compound	space group	case	method	heat capacity weighted anharmonic linewidth percent of frequency
potassium enneachloroditungstate(III)	P6₃/mmc	absolute temperature 300 K	ML-r2SCAN+U+rVV10	7.90
IrRb₂OCl₅	Cmcm	absolute temperature 300 K	ML-r2SCAN+rVV10	6.95
WTeSe	R3m	absolute temperature 300 K	ML-r2SCAN+rVV10	0.38
Sn₂ZrBaTeS₅	Pbcm	absolute temperature 300 K	ML-r2SCAN+rVV10	3.07
Cu₂SbP₈O₂₄	P-1	absolute temperature 300 K	ML-r²SCAN	3.97
yttrium(III) iodide	F-43c	absolute temperature 300 K	ML-r2SCAN+rVV10	2.83
Zn35SnTe36	P3m1	at 300 K	ML-r2SCAN+rVV10	1.12
NaSmPdO3	C2/m	at 300 K	ML-r²SCAN	3.63